- largely disordered La3Ni gate on Al2O3, with 7 O/nm² at the interface: ML-r2SCAN (remark: a learned potential made the glass; this method failed a lab check) effective work function (EWF) 3.04 eV